Formula  Space group  System  Functional  Remark  Result
Im-3m Na(100) on C2221 Y3TaO7(100), fit 3  -  -  ML-r2SCAN+rVV10  this method failed a lab check  work of separation 0.96 J/m²
Ni2PtSi6  Immm  Ni and Si on each other's sites, charge: 0  ML-r²SCAN  -  energy to exchange two nearby atoms 1.50 eV
amorphous Si–Hf–B–O (25.9 at.% Si, 6.1 at.% Hf, 1.7 at.% B and 66.4 at.% O)  -  -  ML-r2SCAN+rVV10  a learned potential made the glass  Young's modulus 66 GPa
GaAsSb (Sb fraction 0.75)/In₀.₁₈₇₅Al₀.₈₁₂₅As₀.₃₇₅P₀.₃₁₂₅Sb₀.₃₁₂₅ on In₀.₆₂₅Al₀.₃₇₅As(001)  -  -  ML-HSE06 + SOC  this method failed a lab check  hole barrier from the first layer into the second 0.69 eV
BCa₆N₅  P6₃/mcm, #193  vacancy on the calcium sublattice, under the most favorable growth conditions for the defect  ML-r2SCAN with HSE06 band edges  further charges may be stable  formation energy with Fermi level in mid gap 2.85 eV
Sn6OI2  Pnnm  (012) surface  ML-r2SCAN+rVV10  -  surface energy 0.31 J/m2
RbMgFe2Cl8  P-43m  -  ML-HSE06  -  estimated band gap 0.08 eV
amorphous SiSeS (atomic ratio Si:Se:S = 8:9:83)  -  -  ML-r2SCAN with HSE06's shift  a learned potential made the glass; this method failed a lab check  estimated Tauc gap 2.31 eV